# Surrogate-model predictions for known or invented materials (not calculations)

We ran ML-r2SCAN+rVV10 on the fcc Ni(100)/rhombohedral MgTiO3(01-12) interface (remark: this method failed a lab check) and found that its work of separation is 1.71 J/m².
When As2O(SO4)2 (Pm) is calculated with ML-DFT-HSE06 (remark: without LO-TO splitting), the highest zone-center phonon is 1328 cm⁻¹.
We ran ML-RPBE on the orthorhombic Zr4BS3(010) surface (Cmmm) and found that its adsorption energy of OH by RPBE is -1.03 eV.
We ran ML-r2SCAN+U on triclinic Sr15Ca3Ga4Co3O30 (P1) (at 300 kelvin) and found that its isotopically pure lattice thermal conductivity is 2.27 W/(m K).
When non-crystalline Ge–Sb–Te–S (7 at.% Ge, 17 at.% Sb, 63 at.% Te and 13 at.% S) is calculated with ML-r2SCAN+rVV10 (remark: a learned potential made the glass), the formation energy is 0.00 eV/atom.
When AlSb/In0.375Al0.3125Ga0.3125Sb on GaSb(001) is calculated with ML-HSE06 + SOC (remark: this method failed a lab check), the electron barrier from the first layer into the second is -0.24 eV.
We ran ML-DFT-r2SCAN on the (212) surface of Fe4CoSn (P4/mmm) and found that its adsorption energy of H by r2SCAN is -0.70 eV.
We ran ML-DFT-r2SCAN on LuV31N31H (C2/m) and found that its bulk modulus is 296 GPa.
We ran ML-DFT-r2SCAN on orthorhombic ordered Na0.5Cs1.5O (Ibam) (at 300 kelvin) and found that its isotopically pure lattice thermal conductivity is 0.87 W/(m K).
We ran ML-r2SCAN+rVV10 with HSE06 band edges on tetragonal SrS2(100) on cubic MgTe2(100) and found that its valence offset (film less substrate) is 0.10 eV.
When Tm2HgPt7 (P63/mmc) is calculated with ML-DFT-r2SCAN, the mean linear thermal expansion at 300 K is 10.4 ppm/K.
When a TiC/Si(111) Schottky contact is calculated with ML-DFT-r2SCAN, the interface energy is 0.82 J/m².
When an aluminum atom occupying a germanium lattice site in triclinic ordered Ge0.3125Si0.6875 (P1) is calculated with ML-r2SCAN with HSE06 band edges (remark: further charges may be stable), the transition level above valence band (0/-1) is 0.01 eV.
We ran ML-DFT-r2SCAN on an Y3Si5/AlGaN2(10-10) Schottky contact and found that its interface energy is 0.44 J/m².
When K4Pt2S3O3 (Pnnm) is calculated with ML-DFT-r2SCAN, the mean lattice thermal conductivity with one isotope of each element at 300 K by the Boltzmann equation in r2SCAN is 1.51 W/(m K).
When the ZnS/InxAl1−xAs (x = 0.125) heterojunction, pseudomorphic on In0.0625Al0.9375P(110) is calculated with ML-HSE06 + SOC (remark: this method failed a lab check), the hole barrier from the first layer into the second is -1.43 eV.